ML estimates for materials that may not exist (not simulated directly).

According to ML-r²SCAN, Rh$_{2}$GaBi (space group No. 129) has a shear modulus of elasticity of 24 GPa.

According to ML-r²SCAN+rVV10, a-SiZrTiO$_{x}$ (Si:Zr:Ti = 80:11:9) (remark: a learned potential made the glass) has a Young's modulus of 64 GPa.

According to ML-r²SCAN, O vacancy in Y2O3 (space group Ia-3) (remark: further charges may be stable) has an E(0/-1) - E$_{VBM}$ of 5.3 eV.

According to ML-r²SCAN, AuGa$_{3}$O$_{6}$ (space group No. 14) has a K$_{0}$ of 148 GPa.

According to ML-r²SCAN+rVV10, Cs$_{2}$Se$_{3}$(010) on a Ba$_{2}$PdF$_{6}$(100) substrate (remark: this method failed a lab check) has an ideal work of separation of 0.6 J m-2.

According to ML-r²SCAN, the (101) surface of CaPd$_{2}$Al$_{2}$ (space group No. 129) has a surface formation energy of 1.2 J m-2.

At the ML-r²SCAN+U level, MnO(SO4) (space group C2/c) shows an electron effective mass m* of 1.4 m0.

According to ML-r²SCAN with HSE06 band edges, an Ag substitutional on Zn (AgZn) in double perovskite La$_{2}$ZnPtO$_{6}$ (remark: further charges may be stable) has an E(0/-1) - E$_{VBM}$ of 1.3 eV.

At the ML-r²SCAN level, Y$_{7}$Mg$_{28}$InAg$_{13}$ (space group No. 12) shows a free-carrier plasma frequency of 3.4 eV.

According to ML-r²SCAN+rVV10, Na$_{3}$Ca$_{3}$InP$_{4}$ (space group No. 186) has an estimated VBM–CBM gap of 1.3 eV.

At the ML-HSE level, V7O13 (space group P1) shows an estimated VBM–CBM gap of 1.1 eV.

According to ML-r²SCAN+rVV10, a-Ti$_{0.64}$Bi$_{0.13}$Al$_{0.12}$Zr$_{0.11}$O$_{1.88}$ (remark: a learned potential made the glass) has a Young's modulus of 116 GPa.

According to ML-r²SCAN+rVV10, MgMnGaI$_{3}$Br$_{4}$ (space group No. 2) has an electron effective mass m* of 1.3 m0.

According to ML-HSE06 on a learned potential's paths, Mg$_\text{i}$ migration in MgY$_{2}$B$_{10}$O$_{19}$ (space group No. 5) (ion charge: 2, path: the easiest) has an E$_{m}$ of 1.5 eV.

According to ML-r²SCAN+rVV10, Cr$_{2}$AlC(0001) on a SrSn$_{2}$As$_{2}$(0001) substrate (remark: this method failed a lab check) has an ideal work of separation of 2.0 J m-2.

According to ML-r²SCAN, Au4Ge3P5 (space group Pc) has a free-carrier plasma frequency of 2.6 eV.

At the ML-r²SCAN level, the (101) surface of CaYGa (space group No. 62) shows a WF of 3.0 eV.

According to ML-r²SCAN with HSE06 band edges, Re2P on 6H-SiC(000-1) (remark: this method failed a lab check) has an n-type Schottky barrier height of 1.3 eV.

At the ML model of a dielectric-dependent hybrid + SOC level, the PbZr$_{0.25}$Ge$_{0.75}$O$_{3}$/SrSnO$_{3}$ interface, strained to GdScO$_{3}$ (001) (remark: this method failed a lab check) shows a valence band lineup (PbZr$_{0.25}$Ge$_{0.75}$O$_{3}$ measured from SrSnO$_{3}$) of 1.4 eV.

At the ML-r²SCAN level, a-Al$_{0.6}$Lu$_{0.33}$Hf$_{0.07}$O$_{1.53}$ (remark: a learned potential made the glass) shows a static dielectric constant of 11.

At the ML-HSE level, the (11$\bar{1}$) surface of zinc chromate(VI) (ZnCrO$_{4}$) (space group No. 13) (from the bulk band edges) shows a valence band maximum below the vacuum level of 8.6 eV.

According to ML-r²SCAN+rVV10, P63/mmc V2AlC(0001) on Pnma ZrPtGe(001) (remark: this method failed a lab check) has an ideal work of separation of 4.5 J m-2.

At the ML-r²SCAN level, an AlZr gate electrode on a-Al$_{2}$O$_{3}$, with 4.5 O/nm² at the interface (remark: a learned potential made the glass; this method failed a lab check) shows an effective workfunction Φ$_{eff}$ of 3.7 eV.

According to ML-r²SCAN+U, Cr$_{2}$XeF$_{10}$ (space group No. 2) has a hole eff. mass of 16 m0.

At the ML model of a dielectric-dependent hybrid + SOC level, Sr0.5Pb0.5Zr0.75Ti0.25O3/SrZr0.25Sn0.75O3 on La0.5Bi0.5ScO3(001) (remark: this method failed a lab check) shows a conduction band lineup (SrZr$_{0.25}$Sn$_{0.75}$O$_{3}$ measured from Sr$_{0.5}$Pb$_{0.5}$Zr$_{0.75}$Ti$_{0.25}$O$_{3}$) of 0.5 eV.

At the ML-GGA-PBEsol level, CaRh$_{4}$Ga$_{2}$Si (space group No. 166) shows an electrical resistivity at 300 K of 12 micro-ohm cm.

At the ML-r²SCAN+rVV10 level, a neutral Se vacancy in Cu3NiSe4 (space group I-42m) (Se-rich) shows a defect formation enthalpy ΔH$_{f}$ of 1.7 eV.

According to ML-r²SCAN with HSE06's shift, a-Se$_{0.55}$Te$_{0.26}$Ge$_{0.1}$Si$_{0.09}$ (remark: a learned potential made the glass; this method failed a lab check) has an estimated Tauc gap of 1.2 eV.

At the ML-r²SCAN level, Ta$_{4}$Al$_{10}$Zn$_{6}$Sb$_{6}$Au$_{9}$ (space group No. 10) shows an electrical resistivity at 300 K of 39 micro-ohm cm.

According to ML-r²SCAN+rVV10, AlInP$_{2}$(100) [zincblende (110)] on a tetragonal BaTiO$_{3}$(100) substrate (remark: this method failed a lab check) has an ideal work of separation of 1.1 J m-2.

According to ML-r²SCAN, Ba2CaF6 (space group I4/mmm) has a total (electronic + ionic) dielectric constant of 10.

At the ML-r²SCAN+rVV10 with HSE06 band edges level, Cmcm Sr2Ta2O7(010) on P3221 SiO2(01-11) shows a valence band lineup (Sr$_{2}$Ta$_{2}$O$_{7}$ measured from SiO$_{2}$) of 0.4 eV.